Estimates, from a fitted model

compound | ML-estimated forbidden gap [electron-volts]
Cs4Cd3GeS7 = 3.03
La3LuO6 = 5.21
LiAlS2 = 4.84
CsAl0.4In0.6Se2 = 2.80
Mg0.98Sr0.02SiN2 = 5.50
Gd4GaSbS7.2Se1.8 = 2.05
Cs3Hg0.6Cd1.4Cl7 = 3.99
ZrAg2SeO6 = 2.75
In0.77Ni0.23TaO4 = 4.05
cubic AuP (No. 225) = 1.00
Pb0.79Sn0.21O = 1.95
SrV1.6Ti0.4TeO8 = 2.53
Rb0.3Na0.7OsO3 = 0.04
MoS3 = 1.55
TlNdSe2 = 1.51
PbIn6Se10 = 1.58
Be0.7Mg0.3H = 3.40
Cu6AsS5Br = 1.50
PrRb2NO5 = 4.12
Y3InCuTe7 = 0.85
Cs2P2PtS6 = 2.10
Al0.28Ga0.72P = 2.35
ZrTi0.2Sn0.8Se4 (P2/m) = 0.72
Cs0.99Rb0.01Cl = 8.14
InAgMo2O8 = 2.76
Ga0.73In0.27P = 2.20
BiCl0.24I2.76 = 1.79
MnH8N4Br2 = 3.27
Zn0.8Mn0.2In2Te4 = 1.32
GeZn2S4 = 3.12
Na6Zn(TeO5)2 = 3.59
Li1.9N0.1MgSi (P-43m) = 0.86